Estimated by a model fitted to DFT

Task: estimate the ML-estimated r2SCAN+rVV10 result for the trigonal silicon nitride (101̄0)/cubic lanthanum oxide (110) interface.
Answer: W_sep 2.59 J/m2

Task: estimate the ML-estimated r2SCAN+rVV10 result for the TiSi2-type RuAl₂ (001)/orthorhombic barium hydride (001) interface.
Answer: W_sep 1.19 J/m2

Task: estimate the ML-estimated r2SCAN+rVV10 result for La(111) on Si3N4(0001) (β-silicon nitride structure) (remark: this method failed its lab check).
Answer: W_sep 2.81 J/m2

Q: What does ML-estimated r2SCAN+rVV10 give for P63/mmc La(0001) on R-3m Sr3V2O8(0001) (remark: this method failed a lab check: work of separation)?
A: The W_sep is 0.96 J/m2.

Q: What does ML-estimated r2SCAN+rVV10 give for the B2 VTc (110)/cubic boron arsenide (110) interface (remark: this method failed a lab check: work of separation)?
A: The W_sep is 3.35 J/m2.

Q: What does ML-estimated r2SCAN+rVV10 give for C2/c Cu6Sn5(100) on R-3m B(11-20) (remark: this method failed a lab check: work of separation)?
A: The W_sep is 2.6 J/m2.

Task: estimate the ML-estimated r2SCAN+rVV10 result for the rutile ruthenium dioxide (110)/β-Mo₂N (001) interface.
Answer: W_sep 3.07 J/m2

Task: estimate the ML-estimated r2SCAN+rVV10 result for the hexagonal carbon (0001)/α-MoGe₂ (101) interface.
Answer: W_sep 0.61 J/m2

Task: estimate the ML-estimated r2SCAN+rVV10 result for Im-3m Ta(100) on I-42d ZnSnAs2(110) (remark: this method failed a lab check: work of separation).
Answer: W_sep 2.93 J/m2

Task: estimate the ML-estimated r2SCAN+rVV10 result for the titanium disilicide (010) (Cmcm)/orthorhombic titanium monosilicide (110) interface.
Answer: W_sep 2.95 J/m2

Task: estimate the ML-estimated r2SCAN+rVV10 result for the hexagonal NdGa₂ (101̄1)/L-Mg₂NF (101) interface (remark: this method failed a lab check: work of separation).
Answer: W_sep 1.63 J/m2

Q: What does ML-estimated r2SCAN+rVV10 give for the cubic xenon (111)/hexagonal CaAgAs (101̄0) interface?
A: The W_sep is 0.26 J/m2.